Estimates, from a fitted model

For each compound: ML-estimated fundamental band gap [eV]; ML-estimated θ_D [K]; ML-estimated atomic volume [Å³]
Cs2Cd0.1Hg5.9S7: 1.6 150 28
AgBTe2: 2.1 190 24
Pr1.9La0.1Na0.3O2.92: 4.6 360 15.6
NaGe5BO12: 4.9 460 12.2
NaYNiMoO6: 2.1 460 11.5
ZrS0.19O1.81: 4.3 540 12.2
monoclinic Hf0.1Ti0.9S3 [P2_1/m]: 1.1 320 18.5
H10TiC6Cl: 3.4 290 10.2
rhombohedral RbCa2BF2Te3 [R32]: 2.8 170 29
YS3: 2.3 300 21
Sb5IS7 [P21/c]: 1.6 190 26
Sr2Sb2S3Se2: 1.6 220 27
SmZn3Re6BrO25: 3.6 250 16.5
CaNdSeO: 1.6 290 21
ZnGa0.75In1.25TeSe3: 1.9 220 27
triclinic Na7FeH2Ir4O12F4 [P-1]: 1.2 320 11.9
LiNbO7Se2: 3.8 360 13.4
BaCrFSe: 1.5 260 22
Br6Pb4S: 2.8 120 30
La4CdGe4TeSe14: 1.6 210 27
BaCuS0.92Se0.08F: 3.1 290 19.4
GaSb0.13As0.87: 1.1 330 23
Cu2ZnSn0.89Ge0.11S4: 1.5 310 19.9
monoclinic BiO1.7Se0.3 [C2/c]: 2.6 210 16.5
PdSe0.62S0.38O: 1.3 230 17.0
Li2BeIn2Se5: 2.7 240 24
Al0.39Ga0.61P: 2.4 460 20
In1.74Cu0.26S2.6: 1.6 250 23
CeP0.2N0.8O4: 3.5 360 12.9
ErAgS2: 2.5 220 22
LaPO3.96Te0.04: 7.4 470 13.0
Ba2CaCu2S2O2: 2.8 300 18.7